These calculated values have been blurred a little, so none is exact.

The short answer is that the approximate PBE0 (0/2-) charge transition level above the VBM for a complex of N incorporated on the O sublattice and H in an interstitial position in hafnon (hafnium silicate) (remark: N_O–H_i(-2) is lower with its parts further apart) is 6.17 eV.
The approximate HSE06 data give the (2+/+) charge transition level above the VBM for a complex of N incorporated on the O sublattice and interstitial Zn in zinc oxide (ZnO) as 0.61 eV.
The approximate r2SCAN result for the (3+/2+) charge transition level above the VBM of a complex of Hf incorporated on the Ga sublattice and N incorporated on the O sublattice in beta-gallium(III) oxide (C2/m) is -0.02 eV.
Approximate HSE06 puts the (0/2-) charge transition level above the VBM for a complex of N incorporated on the O sublattice and Y incorporated on the Hf sublattice in ordered Hf$_{0.5}$Zr$_{0.5}$O$_{2}$ (Pc, alloy in an ordered configuration) at about 1.82 eV.
The approximate r2SCAN prediction for the (2+/+) charge transition level above the VBM of a complex of S incorporated on the O sublattice and F in an interstitial position in m-hafnia (remark: S_O–F_i can rearrange into a lower defect) is 0.9 eV.
Note that the approximate PBE0 (+/0) charge transition level above the VBM for Ca on Al's site next to Mg on Al's site in wurtzite AlN (P63mc) is 1.0 eV.
Approximate HSE06 predicts the (-/2-) charge transition level above the VBM for a complex of Mg incorporated on the Sc sublattice and N incorporated on the O sublattice in cubic scandia to be 2.7 eV.
As for a complex of Ta incorporated on the Hf sublattice and Zr incorporated on the Hf sublattice in monoclinic hafnia (P2$_{1}$/c), the (0/-) charge transition level above the VBM with approximate r2SCAN comes out at about 4.23 eV.
With the approximate r2SCAN functional, the (2-/3-) charge transition level above the VBM for a complex of Ta incorporated on the Hf sublattice and H in an interstitial position in ordered Hf$_{0.5}$Zr$_{0.5}$O$_{2}$ (Pc, alloy in an ordered configuration) (remark: some electrons of Ta_Hf–H_i(-3) may be the host's own) works out to 4.30 eV.
For reference, the approximate HSE06 (-/3-) charge transition level above the VBM for N on O's site next to a vacancy of Al in alpha-Al2O3 (R-3c) (remark: N_O–v_Al can rearrange into a lower defect) is 3.2 eV.
In the case of a complex of F incorporated on the O sublattice and an O-site vacancy in sinoite (disilicon dinitride oxide), the (+/-) charge transition level above the VBM from approximate r2SCAN is 3.32 eV.
Entry for a complex of Ga incorporated on the Hf sublattice and Y incorporated on the Hf sublattice in ordered Hf$_{0.5}$Zr$_{0.5}$O$_{2}$ (Pc, alloy in an ordered configuration): approximate r2SCAN (-/2-) charge transition level above the VBM = about 0.64 eV.
For a complex of N incorporated on the O sublattice and Si incorporated on the Hf sublattice in ferroelectric orthorhombic hafnia (remark: some electrons of N_O–Si_Hf(-3) may be the host's own; N_O–Si_Hf(-6) may not be converged; some electrons of N_O–Si_Hf(-6) may be the host's own), the (3-/6-) charge transition level above the VBM expected from approximate HSE06 is 5.68 eV.
With approximate HSE06, the (0/-) charge transition level above the VBM for a complex of Y incorporated on the Hf sublattice and an O-site vacancy in ordered Hf$_{0.5}$Zr$_{0.5}$O$_{2}$ (Pc, alloy in an ordered configuration) is 4.44 eV.
With approximate r2SCAN, the (0/-) charge transition level above the VBM for a complex of B incorporated on the Si sublattice and interstitial C in 4H-silicon carbide is about 2.37 eV.
